Q: What does ML-r2SCAN with HSE06 band edges give for the point defect O(i) in BaCd2O3 (space group Imm2, No. 44) (remark: further charges may be stable)?
A: The trap level Et − Ev (1+/0) is 0.51 eV.